Estimated by a model fitted to DFT

HfO2 (space group P21/c), nitrogen interstitial migration, monoclinic, 1- charge state
functional: estimated r2SCAN meta-GGA
migration barrier: 1.97 eV

CdTe, scandium interstitial migration, 3+ charge state
functional: ML-predicted r2SCAN meta-GGA
migration barrier: 1.03 eV

SiGe (space group F-43m), vanadium interstitial migration, ordered zinc-blende, 1+ charge state
functional: estimated r2SCAN meta-GGA
migration barrier: 1.13 eV

GaN, boron interstitial migration, 1- charge state
functional: ML-predicted r2SCAN meta-GGA
migration barrier: 1.63 eV